# Learned estimates of DFT results for known or invented materials (not calculations)

When Ti4Br2N4ClF (#2) is calculated with ML-r2SCAN with spin–orbit coupling, the conduction spin splitting is 0 meV.